Within ML-HSE06, the Na₅Mo₂F₁₃(100) surface in C2/m, No. 12 (from the bulk band edges) is found to have an ionization potential of 6.03 eV. The neutral point defect V_{C} in Mg₃₁ReC₄₈ in Cm, No. 8 (C-rich) was studied in ML-r2SCAN, where its defect formation energy equals 0.02 eV. amorphous As23Ge30Bi47 was studied in ML-r2SCAN with HSE06's shift (remark: a learned potential made the glass; this method failed a lab check), where its estimated Tauc gap equals 0.53 eV. Be migration by the vacancy mechanism in Ta2Mn4Be6Sn3O24 in Imma (charge: 2, path: the easiest) was studied in ML-HSE06 on a learned potential's paths, where its migration barrier equals 2.14 eV. SrCu₃Si in P4/nmm, No. 129 was studied in ML-r2SCAN, where its plasma frequency equals 4.96 eV. Within ML-r2SCAN, the (10-11) surface of BaSr2O3 in P-3m1 (from the bulk band edges) is found to have an ionization potential of 3.42 eV. ZrCo₂Sn₂ in I4/mmm, No. 139 was studied in ML-r2SCAN, where its resistivity at 300 K equals 34.8 μΩ cm. Zn0.0625Cd0.9375S/In0.625Al0.375P on InAs(001) was studied in ML-HSE06 with spin–orbit coupling (remark: this method failed a lab check), where its electron barrier from the first layer into the second equals 0.55 eV. Y₂Hf₃N₆ in P6̄2m, No. 189 was studied in ML-r2SCAN, where its energy of formation equals -1.79 eV per atom. Within ML-r2SCAN+rVV10, amorphous zinc silicon tungsten oxide (Si/(Zn+Si+W) = 0.35, W/(Zn+Si+W) = 0.15) (remark: a learned potential made the glass) is found to have a formation energy of -2.28 eV/atom. Within ML-r2SCAN+rVV10, the Nb(110)/monolayer HfS₂ junction is found to have a unrelaxed work of separation of 2.47 J/m². Sr₂Pd₄AlGe₃ in P4̄m2, No. 115 was studied in ML-r2SCAN, where its bulk modulus equals 94 GPa. Nb at infinite dilution in rhodium was studied in ML-r2SCAN, where its heat of solution from its element equals -2.01 eV. Within ML-r2SCAN+U, Ag₂₄Mn₃GeCl₃₂ in I4/mmm, No. 139 is found to have an estimated band gap of 0.97 eV. Within ML-r2SCAN, SrNi₂Cu in R3m, No. 160 is found to have an estimated band gap of 0.00 eV. Within an ML model of a dielectric-dependent hybrid with spin–orbit coupling, the β-In₀.₂₅Al₀.₇₅GaO₃/β-Al₀.₇₅In₀.₅Ga₀.₇₅O₃ interface, strained to β-Al₀.₇₅Ga₁.₂₅O₃ (010) (remark: this method failed a lab check) is found to have an electron barrier from the first layer into the second of -0.62 eV. Within ML-HSE06, Ba8YHo3Mo4O24 in Cccm is found to have an electronic permittivity of 4.64. Sr₆Ga₆AsC₅ in P2₁, No. 4 was studied in ML-r2SCAN, where its plasma frequency equals 2.17 eV. amorphous tantalum germanium aluminum barium oxide (Ge/(Ta+Ge+Al+Ba) = 0.23, Al/(Ta+Ge+Al+Ba) = 0.18, Ba/(Ta+Ge+Al+Ba) = 0.13) was studied in ML-r2SCAN+rVV10 (remark: a learned potential made the glass), where its formation energy equals -2.83 eV/atom. The point defect Mg_{La} in LaMg₃N₃ in Pnma, No. 62 (in the growth that favours it most) was studied in ML-r2SCAN with HSE06 band edges (remark: further charges may be stable), where its formation energy with Fermi level in mid gap equals 1.45 eV. Within ML-r2SCAN, the crystalline V₃Hf–a-Al₂O₃ interface, with 7 O/nm² at the interface (remark: a learned potential made the glass) is found to have a unrelaxed work of separation of 2.10 J/m². Pt(111) on top of Cu₂HgSiSe₄(010) was studied in ML-r2SCAN+rVV10 (remark: this method failed a lab check), where its work of separation equals 1.46 J/m². Within ML-r2SCAN, amorphous Sb58Ti28Ta14 oxide (remark: a learned potential made the glass) is found to have a formation energy of -2.20 eV/atom. Within ML-r2SCAN+rVV10 with HSE06 band edges, Cu(001) on ThO2(111) (fluorite structure) is found to have an electron barrier of 2.36 eV.